Estimates, from a fitted model

ML-estimated highest phonon frequency [cm⁻¹]
orthorhombic CeO3 (Cmcm) is 786
monoclinic Ge2Ti3Y2 (C2/m) is 284
Yb4P3 is 271
CdRhCl7 is 370
SrFe5Te6 is 241
Eu2Mg3Mn3O12 is 707
Tb4Bi6O15 is 634
Ce5Ta6Pb3O30 is 815
NiSN2 (P63/mmc) is 1294
LaInS3 is 338
Cr3AsS3 is 383
Ga3FePSe7 is 398
ScB9P is 1074
BGe2 is 618
Al0.2Si0.8 is 488
ZnSb2S0.2O3.8 is 714